IrSb4 (P3_121), neutral point defect V_{Ir}, Ir-rich limit
functional: ML-r²SCAN
unrelaxed defect formation energy: 2.82 eV

Ga4P3N (P-43m), neutral point defect V_{Ga}, Ga-rich limit
functional: ML-r²SCAN
unrelaxed defect formation energy: 4.86 eV

BeMnSn2P4 (I-4), neutral P vacancy, P-rich
functional: ML-r²SCAN
unrelaxed defect formation energy: 2.40 eV

BaAg2SiS4 (I-42m), neutral Ag vacancy, Ag-rich
functional: ML-r²SCAN
unrelaxed defect formation energy: 0.68 eV

Cr2Mo2Te5 (P-1), neutral point defect V_{Cr}, Cr-rich limit
functional: ML-r²SCAN
unrelaxed defect formation energy: 0.95 eV

WZr3S8 (P-6m2), neutral point defect V_{Zr}, Zr-rich limit
functional: ML-r2SCAN+rVV10
unrelaxed defect formation energy: 7.9 eV

Mg2ZnGe3Te6 (I-42d), neutral point defect V_{Te}, Te-rich limit
functional: ML-r²SCAN
unrelaxed defect formation energy: 3.34 eV

Na2ZnS2 (Ibam), neutral point defect V_{Na}, Na-rich limit
functional: ML-r²SCAN
unrelaxed defect formation energy: 3.50 eV

Ti2Ag (I4/mmm), neutral point defect V_{Ti}, Ti-rich limit
functional: ML-r²SCAN
unrelaxed defect formation energy: 2.76 eV

CaNd2Ni2O6 (I4/mmm), neutral O vacancy, O-rich
functional: ML-r²SCAN
unrelaxed defect formation energy: 5.14 eV

Cs4CaBr6 (R-3c), neutral point defect V_{Br}, Br-rich limit
functional: ML-r2SCAN+rVV10
unrelaxed defect formation energy: 4.11 eV

SrRh2Bi2 (I4/mmm), neutral point defect V_{Bi}, Bi-rich limit
functional: ML-r²SCAN
unrelaxed defect formation energy: 1.95 eV

BaSi5 (Cmcm), neutral Si vacancy, Si-rich
functional: ML-r²SCAN
unrelaxed defect formation energy: 1.44 eV

BaZnSi3P4 (P2_1/m), neutral point defect V_{P}, P-rich limit
functional: ML-r2SCAN+rVV10
unrelaxed defect formation energy: 2.93 eV

CrNb3Se6 (P6_322), neutral point defect V_{Se}, Se-rich limit
functional: ML-r²SCAN
unrelaxed defect formation energy: 3.68 eV

GaSb (P63mc), neutral Ga vacancy, Ga-rich
functional: ML-r2SCAN+rVV10
unrelaxed defect formation energy: 2.54 eV

Y2Mn2O3Te2 (I4/mmm), neutral point defect V_{Te}, Te-rich limit
functional: ML-r²SCAN
unrelaxed defect formation energy: 3.54 eV

ordered Ca0.5Sr0.5O (P3m1), neutral point defect V_{O}, O-rich limit
functional: ML-r²SCAN
unrelaxed defect formation energy: 6.7 eV

CaWAs2O7 (P2_1/c), neutral point defect V_{Ca}, Ca-rich limit
functional: ML-r²SCAN
unrelaxed defect formation energy: 11.0 eV

Lu3B5O12 (Ia-3d), neutral point defect V_{B}, B-rich limit
functional: ML-r²SCAN
unrelaxed defect formation energy: 11.5 eV

Ca2Zn2As2O (P63/mmc), neutral Zn vacancy, Zn-rich
functional: ML-r²SCAN
unrelaxed defect formation energy: 2.45 eV

OsIr2 (Immm), neutral point defect V_{Os}, Os-rich limit
functional: ML-r²SCAN
unrelaxed defect formation energy: 2.32 eV

AlAs (F-43m), neutral point defect V_{Al}, Al-rich limit
functional: ML-r2SCAN+rVV10
unrelaxed defect formation energy: 4.80 eV

Cr7Pd9 (I4/mmm), neutral Cr vacancy, Cr-rich
functional: ML-r²SCAN
unrelaxed defect formation energy: 1.61 eV

B6As (R-3m), neutral As vacancy, As-rich
functional: ML-r²SCAN
unrelaxed defect formation energy: 6.3 eV

Mn (P6_3/mmc), neutral point defect V_{Mn}, Mn-rich limit
functional: ML-r²SCAN
unrelaxed defect formation energy: 1.49 eV

BaB (P-3), neutral point defect V_{Ba}, Ba-rich limit
functional: ML-r²SCAN
unrelaxed defect formation energy: 2.14 eV

ScPd3 (P63/mmc), neutral Pd vacancy, Pd-rich
functional: ML-r²SCAN
unrelaxed defect formation energy: 1.56 eV

Mo3CoIr2 (P4/mmm), neutral point defect V_{Co}, Co-rich limit
functional: ML-r²SCAN
unrelaxed defect formation energy: 2.41 eV

Ca3In2N4 (C2/c), neutral point defect V_{Ca}, Ca-rich limit
functional: ML-r²SCAN
unrelaxed defect formation energy: 6.5 eV

RaTi5O11 (P2_1/c), neutral point defect V_{Ti}, Ti-rich limit
functional: ML-r²SCAN
unrelaxed defect formation energy: 16.8 eV

Sr2ScTm3 (C2/c), neutral point defect V_{Sc}, Sc-rich limit
functional: ML-r²SCAN
unrelaxed defect formation energy: 1.60 eV